Rough figures, taken from calculations and perturbed at random

We ran approximate DFT-HSE06 on the Fe_Al defect in α-Al2O3 and found that its E(-/2-) - E_VBM is 6.85 eV.